Learned estimates of DFT results for materials that may not exist.

| Crystal | Space group | Theory | Optical dielectric constant calculated with r2SCAN |
|---|---|---|---|
| thallium indium selenide | No. 122 | ML-r2SCAN meta-GGA | 7.83 |